Output of a DFT surrogate

amorphous Al83Sn17 oxide | ML-r²SCAN+rVV10 (remark: a learned potential made the glass) | elastic modulus 162 GPa
K(110) on Al2O3(100) (β-gallia structure) | ML-r²SCAN+rVV10 (remark: this method failed a lab check) | work of separation 0.2 J/m2
Cs2O(0001) [R-3m] on top of Si(100) [Fd-3m], lattice match 3 | ML-r²SCAN+rVV10 with HSE06 band edges | valence band offset of Cs2O with respect to Si -0.1 eV
As2 Ca3 P4 Sr3 in P-62m | ML-HSE06 | estimated Eg 0.9 eV
Li1 O8 Ta3 in Ibam | ML-r²SCAN | high-frequency dielectric constant ε∞ (r2SCAN) 5.2
amorphous N62Al30Sc8 oxynitride with 50% N | ML-r²SCAN with HSE06's shift (remark: a learned potential made the glass; this method failed a lab check) | estimated Tauc band gap 4.3 eV
amorphous Sn22As33S25Se20 | ML-r²SCAN with HSE06's shift (remark: a learned potential made the glass; this method failed a lab check) | estimated Tauc band gap 1.0 eV
B12 Mg1 Si2 in Pnma, Li_i defect | an ML model of the study of a defect (r²SCAN, against HSE06's band edges) (remark: further charges may be stable) | defect formation energy at mid-gap under the most favorable growth conditions 0.7 eV
Al2 Mg1 Pt2 Sc1 in P-3m1 | ML-r²SCAN | intraband plasma energy at the r2SCAN level 5.8 eV
SrAl(BO3)F2 in P-62c, Y on Sr's site | ML-HSE06 (remark: further charges may be stable) | (+1/0) defect level above the top of the valence band 7.3 eV
CsF(100) [Fm-3m] on top of CsPbBr3(010) [Pnma] | ML-r²SCAN+rVV10 with HSE06 band edges | valence band offset of CsF with respect to CsPbBr3 -3.1 eV
Al0.4375Ga0.5625As0.3125P0.6875/Ge interface, strained to GaAs (001) | ML-HSE06 + spin-orbit coupling (remark: this method failed a lab check) | conduction band offset of Ge with respect to Al0.4375Ga0.5625As0.3125P0.6875 0.0 eV
C2 Ge10 Pb1 Si5 in Amm2 | ML-r²SCAN | estimated Eg 0.0 eV
Nb10 Pt1 S15 Ta2 in C2/m | ML-r²SCAN | estimated Eg 0.0 eV
CsCdCl3 in P63/mmc, In on Cd's site, in the growth that favours it most | ML-r²SCAN+rVV10 with HSE06 band edges (remark: further charges may be stable) | defect formation enthalpy with the Fermi energy at midgap -0.2 eV
ZrMo2 in contact with Ge(111) | ML-r²SCAN with HSE06 band edges (remark: this method failed a lab check) | n-type barrier height 0.5 eV